Estimated by a model fitted to DFT

With estimated r²SCAN+rVV10, we obtain for Hf3AlN(001) on top of CuS(0001) a work of separation W_sep of 3.7 J/m2.
Calculations on MgPd(111) on top of rhombohedral Ga2O3(0001) with estimated r²SCAN+rVV10 (remark: this method failed a lab check: work of separation) yield a work of separation W_sep of 2.6 J/m2.
Calculations on Pnma Ca2Ge(100) on P-3m1 CaCd2Sb2(10-11) with estimated r²SCAN+rVV10 yield a work of separation W_sep of 1 J/m2.
Calculations on Pd16S7(110) on top of Ta(110) with estimated r²SCAN+rVV10 yield a work of separation W_sep of 4.5 J/m2.
With estimated r²SCAN+rVV10, we obtain for I4/mcm Fe2B(001) on I-42m NiSi3P4(102) (remark: this method failed a lab check: work of separation) a work of separation W_sep of 3.1 J/m2.
Calculations on Ba(110) on B-ended MgB2(10−14) (aluminium diboride structure) with estimated r²SCAN+rVV10 (remark: this method has passed no lab check, and failed one on pairs that react) yield a work of separation W_sep of 1.6 J/m2.
Calculations on Hf3Ge2(111) on top of Zn(0001) with estimated r²SCAN+rVV10 yield a work of separation W_sep of 2.7 J/m2.
With estimated r²SCAN+rVV10, we obtain for Zr2Si(101) on top of MgB9N(01-15) (remark: this method failed a lab check: work of separation) a work of separation W_sep of 4 J/m2.